1. BaNb2O6 (P-1): ML-r2SCAN and r2SCAN+rVV10 optical dielectric constant 4.16
2. Ba3MgSb2O9 (P63/mmc): ML-HSE optical dielectric constant 3.56
3. Th2CoO5 (Pnma): ML-HSE optical dielectric constant 4.29
4. Sr3In2Ge3O12 (Ia-3d): ML-r2SCANh optical dielectric constant 3.36